Formula  Symmetry  Functional  Remark  Result
Cu(001)/Mo₂C(110) (ζ-Fe2N type)  -  ML-r²SCAN+rVV10  this method failed a lab check  interfacial cleavage energy 3.47 J/m²
CuZn contact to AlAs(001)  -  ML-r²SCAN with HSE06 band edges  this method failed a lab check  ΦBn 0.97 eV
HfSeO3·H2O  P21/c  ML-r²SCAN+rVV10  without LO-TO splitting  ω_max(Γ) 3580 cm^-1
AgSrAsS₃  P3m1, no. 156  ML-DFT-HSE06  -  ε∞ 6.36